In place of calculations or measurements, all entries below give a machine-learned model's estimate of what the named method would yield. Some random noise has been added.

Estimated HSE06 | a cluster of three Al and one Te substituted next to a vacancy in diamond cubic Si (Fd-3m) | total complex binding energy (summed formation energies of the neutral constituents minus that of the neutral cluster) | 6.5 eV
The trapping energy (energy released when the neutral cluster binds one more neutral interstitial) that estimated HSE06 assigns to an interstitial Ru atom attached to the vacancy-centred Bi2V cluster in Si is about 2.1 eV.
The value we adopt for the estimated HSE06 binding energy (positive if they attract) (between neutral defects) of the N_i–Li_Ge pair in α-Ge is 1.84 eV.
The estimated HSE06 result for the pair binding energy (positive if bound) for neutral pair from neutral constituents of the palladium-barium pair (Pd_Si–Ba_Si) in diamond cubic silicon is 2.1 eV.
For a system consisting of Sr on Si's site next to interstitial N in diamond cubic Si (Fd-3m), the estimated HSE06 complex binding energy (energy released on pairing) for neutral pair from neutral constituents is 2.3 eV.
Based on estimated HSE06, the pairing energy (neutral pair from neutral constituents, isolated defects minus complex) for Al at a substitutional site complexed with the Ag interstitial in diamond-cubic germanium (Fd3̄m, No. 227) is estimated at 1.9 eV.
The value we adopt for the estimated HSE06 interstitial-to-cluster binding energy of the complex formed when a single Ni interstitial joins a monovacancy with one As substituted in its first shell in diamond cubic Si (Fd-3m) (remark: all defects neutral) is about 4.0 eV.
As for the Pd–S complex (Pd(Ge)–S(Ge)) in diamond-cubic germanium (Fd-3m, no. 227), the complex binding energy (neutral defects, > 0 is attractive) with estimated HSE06 comes out at 2.3 eV.
For Y on Ge's site next to interstitial Zn in diamond-cubic Ge (Fd-3m), we find the estimated HSE06 binding energy Eb (neutral defects, energy released on pairing) to be about 3.37 eV.
As for Mg on Si's site next to interstitial C in diamond cubic Si (Fd-3m), the binding energy (> 0 is attractive) for neutral pair from neutral constituents with estimated HSE06 comes out at 2.34 eV.
In the estimated HSE06 description of a vacancy with two Al and one B on neighbouring lattice sites in diamond-cubic Ge (Fd-3m), the total binding energy (fully separated minus clustered, neutral charge states throughout) is 1.0 eV.
With estimated HSE06, the binding energy of the complex (positive means attraction) for neutral pair from neutral constituents for S on Si's site next to Ta on Si's site in zinc-blende SiGe (F-43m, an ordered alloy) is about 0.8 eV.
Note on the defect in diamond cubic silicon (Fd3̄m) made by adding an interstitial Ta atom to a vacant site bordered by three Al in substitutional positions: capture energy (drop in energy on adding one neutral interstitial to the neutral cluster) with estimated HSE06 is 2.5 eV.
The binding energy for neutral pair from neutral constituents (energy cost of separating the pair) obtained with estimated HSE06 for the (Ga_{Si}–La_{Ge}) defect complex in zinc-blende Si₀.₅Ge₀.₅ (ordered alloy) is 0.6 eV.
Method: estimated HSE06; property: sequential binding energy (energy with which the preformed neutral cluster holds one further neutral interstitial); structure: Si containing Cr at an interstitial site attached to a cluster of four Ga substituted next to a vacancy; value: 1.7 eV.
In the estimated HSE06 description of Sr_Si–Ru_i in zinc-blende GeSi (ordered alloy structure), the Eb for neutral pair from neutral constituents (positive = bound) is 2.6 eV.
We consider Au on Si's site next to O on Si's site in diamond cubic Si (Fd-3m), for which the estimated HSE06 binding energy (positive = bound) for neutral pair from neutral constituents is 1.3 eV.
